Machine-learning estimates, not calculations

surrogate HSE06 predicts that B(C)–Fᵢ in 4H-SiC [P6₃mc] (remark: shallow levels aren't counted) has a (+/0) thermodynamic transition level above the valence band edge of 0.87 eV.
ML-HSE06 gives vacancy-mediated As diffusion on the O sublattice in monoclinic HfO₂ (1- charge state) a migration barrier of 3.37 eV.